Estimated by a model fitted to DFT

| compound | method | remark | ideal work of separation [J/m^2] |
|---|---|---|---|
| Fm3̄m ZrN(100) covered by P6₃/mmc Sm(0001) | estimated r2SCAN+rVV10 | - | 2.3 |
| R3̄c LaCuO₃(011̄2) covered by P6₃/mmc Nb₄AlC₃(0001) | estimated r2SCAN+rVV10 | - | 7.1 |
| I4₁md NbP(001) covered by P2₁/m Ta₂Se₃(101̄) | estimated r2SCAN+rVV10 | - | 2.5 |
| P21/m Nb2Se3(10-1) on Ibam Ba2ZnAs2(010) | estimated r2SCAN+rVV10 | this method failed a lab check: work of separation | 0.7 |
| P6/mmm YSi₂(101̄0) covered by Cmcm YGe₃(001) | estimated r2SCAN+rVV10 | - | 1.6 |
| Fm3̄m LiBr(100) covered by Fm3̄m HgF₂(100) | estimated r2SCAN+rVV10 | - | 1 |
| R3̄c NdAlO₃(101̄4) covered by F4̄3m ZnS(110) | estimated r2SCAN+rVV10 | - | 0.9 |
| P4̄3m Cu₃NbSe₄(110) covered by P4/mbm V₃B₂(201) | estimated r2SCAN+rVV10 | this method failed a lab check: work of separation | 2.3 |
| P4/nmm AgLaOS(001) covered by Cmc2₁ Cs₂S₃(110) | estimated r2SCAN+rVV10 | - | 0.6 |
| Pbcn Rh₂O₃(100) covered by P6₃/mmc NiAs(101̄0) | estimated r2SCAN+rVV10 | this method failed a lab check: work of separation | 1.9 |
| C2/m Nb2Se(100) on P-31m SrSb2O6(11-20) | estimated r2SCAN+rVV10 | this method failed a lab check: work of separation | 2.4 |
| Pbcn V₂C(010) covered by R3̄m PtCoO₂(0001) | estimated r2SCAN+rVV10 | - | 6.3 |
| I4/mmm Ba₂ZrO₄(001) covered by P6₃/mmc BN(0001) | estimated r2SCAN+rVV10 | - | 0.5 |
| P2/c ScTaO₄(010) covered by P2₁2₁2₁ ZnO₂H₂(001) | estimated r2SCAN+rVV10 | - | 1.7 |
| R3̄m RbErO₂(0001) covered by P6₃/mmc Dy(101̄0) | estimated r2SCAN+rVV10 | this method failed a lab check: work of separation | 0.3 |
| Pnma Sb₂Se₃(100) covered by P4̄m2 HgCdTe₂(100) [zincblende (110)] | estimated r2SCAN+rVV10 | - | 0.2 |